{"formula": "Al12CoMg19Ni2Sn2", "sg": "R-3m, No. 166", "xc": "ML-DFT-r2SCAN", "lowest plasmon [eV]": 13}
{"formula": "amorphous Hf46Si45Bi9 oxide", "xc": "ML-r2SCAN+rVV10", "remark": "a learned potential made the glass", "mean coordination of the cations": 5.1}
{"formula": "O2Pb3", "sg": "Cmme, No. 67", "xc": "ML-DFT-r2SCAN", "colour CIELAB (L*)": 64}
{"formula": "La3Ru2Sn3", "sg": "C2/m, No. 12", "xc": "ML-DFT-r2SCAN", "least unscreened plasma energy over polarisations [eV]": 2.3}